Neural-network predictions for real and hypothetical materials (not first-principles results):

* LuGa₃O₆ [No. 15], Luᵢ diffusion, ion charge: 2, path: the easiest: ML-r2SCAN on a learned potential's paths migration energy ΔEm 1.50 eV
* Zn₂(SiO₃)Br₂ [No. 56], Zn vacancy diffusion, ion charge: 2, path: the easiest: ML-HSE06 on a learned potential's paths migration energy ΔEm 0.70 eV
* ScAsS₃ [No. 36], Sc vacancy diffusion, ion charge: 2, path: the easiest: ML-r2SCAN on a learned potential's paths migration energy ΔEm 1.26 eV
* PbTiO3 [Amm2], Pb migration by the vacancy mechanism, charge: 2, path: the easiest: ML-HSE06 on a learned potential's paths migration energy ΔEm 2.70 eV
* PrYO3 [R3], Pr migration by the vacancy mechanism, charge: 3, path: the easiest: ML-HSE06 on a learned potential's paths migration energy ΔEm 2.53 eV
* PtSiO₄ [No. 30], Pt vacancy diffusion, ion charge: 3, path: the easiest: ML-HSE06 on a learned potential's paths migration energy ΔEm 3.18 eV
* SrDyAuSe₃ [No. 62], Dy vacancy diffusion, ion charge: 1, path: the easiest: ML-r2SCAN on a learned potential's paths migration energy ΔEm 1.74 eV
* La3Al11Ga3Co6 [Cmcm], Co migration by the vacancy mechanism, path: the easiest: ML-r2SCAN on a learned potential's paths migration energy ΔEm 2.21 eV
* Li2ZnW2O8 [P-1], O migration by the vacancy mechanism, charge: -2, path: the easiest: ML-HSE06 on a learned potential's paths migration energy ΔEm 0.96 eV
* Na₂FeSiS₄ [No. 121], Na vacancy diffusion, ion charge: 1, path: the easiest: ML-HSE06 on a learned potential's paths migration energy ΔEm 0.37 eV
* Cu₃Zn [No. 194], Cuᵢ diffusion, path: the easiest: ML-r2SCAN on a learned potential's paths migration energy ΔEm 0.07 eV
* Y₅Hf₃N₈ [No. 166], N vacancy diffusion, path: the easiest: ML-r2SCAN on a learned potential's paths migration energy ΔEm 3.26 eV
* Nd₂CoRuO₆ [No. 12], Nd vacancy diffusion, ion charge: 3, path: the easiest: ML-r2SCAN+U on a learned potential's paths migration energy ΔEm 2.56 eV
* K₃AgSe₂ [No. 167], Agᵢ diffusion, ion charge: 1, path: the easiest: ML-r2SCAN on a learned potential's paths migration energy ΔEm 0.36 eV
* Rb2BePo2 [Ibam], Rb migration by the vacancy mechanism, path: the easiest: ML-HSE06 on a learned potential's paths migration energy ΔEm 0.28 eV
* Ta3SiS6 [P63/mcm], S migration by the interstitial mechanism, path: the easiest: ML-r2SCAN on a learned potential's paths migration energy ΔEm 0.77 eV